| crystal | space group | theory | remark | result |
|---|---|---|---|---|
| Ta5B6(111) deposited on cubic ZnS(110) | - | ML-r²SCAN+rVV10 with HSE06 band edges | this method failed a lab check | electron Schottky barrier 1.21 eV |
| (110) copper aluminum ditelluride surface | No. 122 | ML-r²SCAN+rVV10 | - | IP 5.13 eV |